Estimated by a model fitted to DFT

monoclinic HfO2, single Si atom replacing O next to In occupying one Hf site; surrogate HSE06; energy gain upon In_Hf(-1) + Si_O(+4) → In_Hf–Si_O(+3): 1.78 eV
monoclinic ZrO2, nearest-neighbor pair of a Cl atom at an interstitial site and substitutional S on the O sublattice; ML-estimated HSE06; binding energy (positive if they attract) (between neutral defects): 0.47 eV
alpha-quartz SiO2 (space group P3221), nearest-neighbour pair of a single F atom replacing O and Be at an interstitial site; ML-predicted HSE06; binding energy of the pair in charge state +3: -1.64 eV
3C-SiC (space group F-43m), H-on-Si substitution with the Co_i defect as its nearest neighbour; ML-estimated HSE06; binding energy (positive if they attract) (H_Si(-1) + Co_i(+1) + e⁻ → H_Si–Co_i(-1)): 2.42 eV
alpha-Al2O3, first-neighbour pair formed by W at a site normally held by Al and Mn substituting for Al; ML-estimated HSE06; binding energy (positive if they attract) (Mn_Al(-1) + W_Al(+1) → Mn_Al–W_Al(0)): 0.85 eV
wurtzite GaN, complex of phosphorus substituting for nitrogen and an extra, interstitial cobalt atom; ML-estimated HSE06; binding energy (attraction positive) for P_N(+1) + Co_i(+2) → P_N–Co_i(+3): 0.46 eV
w-AlN, Re_Al substitution next to an extra, interstitial Fe atom; ML-estimated HSE06; pair binding energy at total charge +1: 0.82 eV
bulk hexagonal BN, nearest-neighbor pair of a Sr atom occupying a B site and Hf replacing a B atom; surrogate HSE06; defect-pair binding energy for Hf_B(+1) + Sr_B(-1) → Hf_B–Sr_B(0): 1.81 eV
HfZrO4 (space group Pc), Al on Hf's site next to Ge on Hf's site, an ordered alloy; ML-HSE06; binding energy (positive if they attract) (Al_Hf(0) + Ge_Hf(0) → Al_Hf–Ge_Hf(0)): 0.41 eV
SiGe, ordered as zinc blende (the real alloy is random), one Bi atom in place of a host Ge atom directly beside Sc occupying one Ge site; surrogate HSE06; reaction energy gain for Bi_Ge(+1) + Sc_Ge(-1) → Bi_Ge–Sc_Ge(0): 0.31 eV
zinc-blende InP (space group F-43m), nearest-neighbour configuration of Ag at a site normally held by In and the S-on-P substitution; ML-estimated HSE06; binding energy at E_F = the conduction band's bottom: 0.93 eV
β-Si3N4, extra Na atom between lattice sites with a single C atom replacing Si as its nearest neighbour; ML-estimated HSE06; binding energy (attraction positive) for C_Si(-2) + Na_i(+1) → C_Si–Na_i(-1): 2.83 eV
silicon, interstitial Fe next to interstitial Mn; surrogate HSE06; binding energy (positive if they attract) (Fe_i(0) + Mn_i(+1) → Fe_i–Mn_i(+1)): 0.63 eV
β-Ga2O3 (space group C2/m), nearest-neighbour pair of P occupying one Ga site and the V_O defect; estimated HSE06; pair binding energy (P_Ga(+2) + v_O(0) → P_Ga–v_O(+2)): 0.01 eV
crystalline InGaZnO4, with Ga and Zn ordered in rows, Mn on Ga's site next to interstitial F; ML-HSE06; binding energy of the pair in charge state +1: 0.71 eV
wurtzite BeO, N at an O site next to a vacancy on the Be site; ML-predicted HSE06; neutral complex dissociation energy: 2.8 eV